| Compound | Space group | Theory | Result |
|---|---|---|---|
| hexagonal YAu2Rh(10-10) surface | P63/mmc, hexagonal | ML-r2SCAN+rVV10 | surface energy γ 1.55 J m⁻² |
| tetragonal Ba2PtZn4Al3 | P-4m2, tetragonal | ML-DFT (r2SCAN) | heat of formation -0.36 eV atom⁻¹ |